# Learned estimates of DFT results for materials that may not exist

## monoclinic (AsO2)BF4 (P21/c)
ML-r²SCAN with spin–orbit coupling results
linear spin-splitting coefficient for holes: 0.000 eV Å

## orthorhombic Sr2ThBr8 (Immm)
ML-r²SCAN shifted to the HSE06 gap results
direct absorption onset at α = 1 μm⁻¹: 4.5 eV

## triclinic BaNi2AsPO8 (P-1)
ML-r²SCAN+U results
max. atomic moment: 1.8 μ_B

## hexagonal Tc3H (P63/mmc)
ML-r²SCAN results
cohesive energy E_c: 5.3 eV/atom